Ba4 Pt2 Sn3 (space group C2/m) | ML-DFT-r2SCAN | T_vis of a 10 nm film 39.5 %
Au5Ge (space group P1) | ML-DFT-r2SCAN | P-wave velocity V_P 2.85 km s⁻¹